Surrogate-model predictions

Crystal & Theory & Remark & Result \\
\hline
cubic Mo3Ga (110) grown on orthorhombic Cu3Al (100) & ML-r²SCAN+rVV10 & - & work of separation per unit area 4.08 J m-2 \\
hexagonal Ti3AlC2 (0001) grown on trigonal PbSb2O6 (11-20) & ML-r²SCAN+rVV10 & this method failed a lab check: work of separation & work of separation per unit area 4.93 J m-2 \\
tetragonal Pt2Si (100) grown on rhombohedral CuCrO2 (1-102) & ML-r²SCAN+rVV10 & this method failed a lab check: work of separation & work of separation per unit area 1.38 J m-2 \\
P6/mmm NbAu2(11-20) on P-3m1 PtTe2(0001) & ML-r²SCAN+rVV10 & - & work of separation per unit area 1.63 J m-2 \\
cubic NiAl (110) grown on tetragonal ZnSnAs2 (110) & ML-r²SCAN+rVV10 & this method failed a lab check: work of separation & work of separation per unit area 1.61 J m-2 \\
cubic Co2MnSi (211) grown on rhombohedral ScBO3 (10-14) & ML-r²SCAN+rVV10 & this method failed a lab check: work of separation & work of separation per unit area 1.12 J m-2 \\
cubic V3Sn (111) grown on cubic SrO (100) & ML-r²SCAN+rVV10 & this method failed a lab check: work of separation & work of separation per unit area 1.68 J m-2 \\
monoclinic Pt5Se4 (001) grown on cubic ScPtSb (110) & ML-r²SCAN+rVV10 & this method failed a lab check: work of separation & work of separation per unit area 1.8 J m-2 \\
Cmcm HfSi2(010) on Fm-3m Ag(111) & ML-r²SCAN+rVV10 & - & work of separation per unit area 2.34 J m-2 \\
P63/mmc NiSb(10-10) on Pm-3m Ti3AlN(100) & ML-r²SCAN+rVV10 & - & work of separation per unit area 1.96 J m-2 \\
Fm-3m Ni(100) on R3m InSe(0001) & ML-r²SCAN+rVV10 & this method failed a lab check: work of separation & work of separation per unit area 1.23 J m-2 \\
P4/mmm CuAu(110) on Cccm SrGa2Te4(010) & ML-r²SCAN+rVV10 & this method failed a lab check: work of separation & work of separation per unit area 0.79 J m-2 \\
orthorhombic GeAsSe (001) grown on rhombohedral IrF3 (01-12) & ML-r²SCAN+rVV10 & - & work of separation per unit area 0.66 J m-2 \\
P63/mmc BN(0001) on Cmcm BaZnOS(001) & ML-r²SCAN+rVV10 & - & work of separation per unit area 0.28 J m-2 \\
tetragonal CuAl2 (110) grown on rhombohedral RbSmS2 (0001) & ML-r²SCAN+rVV10 & this method failed a lab check: work of separation & work of separation per unit area 0.28 J m-2 \\
rhombohedral MoS2 (0001) grown on cubic CdTe (111)A & ML-r²SCAN+rVV10 & - & work of separation per unit area 0.28 J m-2 \\
Cmcm NiB(111) on Fm-3m Co2FeAl(100) & ML-r²SCAN+rVV10 & - & work of separation per unit area 4.72 J m-2 \\
Fm-3m CdF2(111) on Pm-3m CsHgF3(100) & ML-r²SCAN+rVV10 & - & work of separation per unit area 0.64 J m-2 \\
cubic ZrC (100) grown on cubic SmRh (110) & ML-r²SCAN+rVV10 & - & work of separation per unit area 2.55 J m-2 \\
orthorhombic Cu2SnTe3 (010) grown on tetragonal Nb3B2 (100) & ML-r²SCAN+rVV10 & - & work of separation per unit area 2.9 J m-2 \\
hexagonal Zr2InN (0001) grown on cubic LaTe (100) & ML-r²SCAN+rVV10 & - & work of separation per unit area 1.68 J m-2 \\
cubic InP (110) grown on tetragonal ThOS (001) & ML-r²SCAN+rVV10 & - & work of separation per unit area 0.65 J m-2 \\
tetragonal Ba2Nb5O9 (001) grown on orthorhombic FeSe2 (101) & ML-r²SCAN+rVV10 & this method failed a lab check: work of separation & work of separation per unit area 1.25 J m-2 \\
hexagonal NbN (10-10) grown on cubic TmTl (110) & ML-r²SCAN+rVV10 & - & work of separation per unit area 2.46 J m-2 \\
cubic Al (110) grown on monoclinic Te2O5 (10-1) & ML-r²SCAN+rVV10 & this method failed a lab check: work of separation & work of separation per unit area 2.99 J m-2 \\
tetragonal NbAs (001) grown on tetragonal Si3Ge (110) [diamond structure (100)] & ML-r²SCAN+rVV10 & this method failed a lab check: work of separation & work of separation per unit area 3.55 J m-2 \\
Pm-3m ScPt3(100) on Fddd Sc2Te3(001) & ML-r²SCAN+rVV10 & this method failed a lab check: work of separation & work of separation per unit area 1.79 J m-2 \\
Sr(111) on PbWO4(001) (scheelite structure) & ML-r²SCAN+rVV10 & this method failed a lab check: a work of adhesion's change between two substrates & interface separation energy 1.17 J m-2 \\
P-3m1 ZrTe2(0001) on P6322 Ni3N(0001) & ML-r²SCAN+rVV10 & - & work of separation per unit area 1.55 J m-2 \\
cubic V3Sn (100) grown on cubic TbZn (100) & ML-r²SCAN+rVV10 & - & work of separation per unit area 3.46 J m-2 \\
orthorhombic MoP2 (111) grown on monoclinic Nb2Se3 (10-1) & ML-r²SCAN+rVV10 & - & work of separation per unit area 0.7 J m-2 \\
orthorhombic SrSn (001) grown on orthorhombic ScAlN2 (100) [wurtzite (11-20)] & ML-r²SCAN+rVV10 & this method failed a lab check: work of separation & work of separation per unit area 1.03 J m-2 \\